Machine-learning estimates, not calculations

At the ML-predicted r2SCAN level, the interstitial P atom [-1] in 3C-SiC shows an activation energy for migration of 1.58 eV.
According to ML-estimated HSE06, substitutional calcium on the zirconium sublattice next to a Cr_i interstitial in monoclinic ZrO2 has a binding energy (positive if they attract) (Ca_Zr(-2) + Cr_i(-1) → Ca_Zr–Cr_i(-3)) of -0.03 eV.
According to surrogate HSE06, the nearest-neighbour configuration of the Cu_Sn substitutional defect and Mg on the Sn sublattice in litharge-type SnO has a binding energy for E_F pinned at the valence band's top of 0.25 eV.
According to ML-estimated HSE06, a vacancy of O next to interstitial C in α-quartz SiO2 [P3221] has a binding energy, neutral complex from neutral partners of 2.25 eV.
According to ML-estimated HSE06, Sc substituting for Al and the Y-on-Al substitution on neighbouring sites in α-Al2O3 [R-3c] has a binding energy at E_F = the conduction band's bottom of 0.82 eV.
According to estimated HSE06, Mo at a site normally held by Ga and Y on the Ga sublattice side by side in wurtzite GaN has a reaction energy gain for Mo_Ga(+1) + Y_Ga(0) → Mo_Ga–Y_Ga(+1) of 0.18 eV.
At the estimated r2SCAN level, B(Ni) diffusing via V(Ni) in NiSi2 (fluorite-type) shows an activation energy for migration of 2.74 eV.
At the estimated HSE06 level, a complex of P substituting for O and the Na-on-Ti substitution at nearest-neighbour separation in tetragonal SrTiO3 (remark: shallow levels aren't counted) shows a transition level above valence band (+4/+2) of 1.31 eV.
According to ML-HSE06, the Mo-on-Ga substitution directly beside Ba occupying one Ga site in beta-Ga2O3 [C2/m] has a binding energy (positive if they attract) (between neutral defects) of 2.45 eV.
At the ML-estimated HSE06 level, the Ga_Mg-Nb_Mg pair in rock-salt MgO (remark: shallow levels aren't counted) shows an energy of the +4/+3 transition above the valence band top of 2.17 eV.
According to ML-estimated HSE06, the C_O substitutional defect in the first coordination shell of the Si vacancy in zircon-type ZrSiO4 (remark: shallow levels aren't counted) has a ε(-1/-2) referenced to the valence band edge of 4.13 eV.
According to ML-predicted HSE06, iron on the lanthanum site paired with a vacant lanthanum site in hexagonal La2O3 [P-3m1] has a defect-pair binding energy for Fe_La(-1) + v_La(-3) → Fe_La–v_La(-4) of -0.1 eV.